These calculated values have been blurred a little, so none is exact

crystal	space group	case	functional	remark	result
β-Ga2O3	-	Sn occupying one Ga site next to N on the O sublattice	approximate HSE06	-	reaction energy gain for N_O(-1) + Sn_Ga(+1) → N_O–Sn_Ga(0) 0.63 eV
monoclinic HfO2	-	complex of a N_O substitution and a Li_i interstitial	approximate HSE06	some electrons of N_O–Li_i(-2) may be the host's own; some electrons of Li_i(-1) may be the host's own	binding energy (positive if they attract) (N_O(-1) + Li_i(-1) → N_O–Li_i(-2)) 0.42 eV
Al2O3	R-3c	interstitial K atoms [+1], corundum	approximate HSE06	-	activation energy for migration (within the (0 0 1) plane) 2.86 eV
Cu2O	Pn-3m	Pt migration by the interstitial mechanism, cuprite, charge 0	approximate r2SCAN	The lowest form's or the saddle's largest moves, in the smaller cell and then in HSE06, add up to over 0.8 Å, so HSE06's value is less sure	activation energy for migration (in all three dimensions) 0.67 eV
YOF	-	H on interstitial sites [+1], rhombohedral	approximate HSE06	-	migration barrier (within the (0 0 1) plane) 0.1 eV
wurtzite GaN	P63mc	single B atom replacing Ga and a single Li atom replacing Ga side by side	approximate HSE06	-	thermodynamic 0/-1 level above the valence band 0.3 eV
cubic CaF2	-	complex of an O atom occupying a F site and an extra, interstitial F atom	approximate HSE06	O_F–F_i(+2) has rearranged away from the named sites; O_F–F_i(+1) has rearranged away from the named sites	transition level below conduction band (+2/+1) 8.95 eV
β-Si3N4	-	Si in place of one N atom	approximate HSE06	-	thermodynamic charge transition level (+2/+1) from the valence band 0.24 eV
diamond-cubic Ge	Fd-3m	complex of C at a site normally held by Ge and N substituting for Ge at nearest-neighbour separation	approximate HSE06	-	binding energy (positive if they attract) (Fermi level at mid-gap) 0.74 eV
4H-SiC	-	fluorine interstitial paired with a F_i interstitial	approximate HSE06	-	transition level for 0/-2 relative to the VBM 1.53 eV
Sc2O3	Ia-3	Fe migration by the interstitial mechanism, bixbyite, charge +1, unpaired electrons: 3	approximate HSE06	-	migration energy (in all three dimensions) 1.36 eV
diamond cubic Si	-	empty Si lattice site with Li at an interstitial site as its nearest neighbour	approximate HSE06	the atom fills the vacancy	ε(+1/0) referenced to the valence band edge 0.17 eV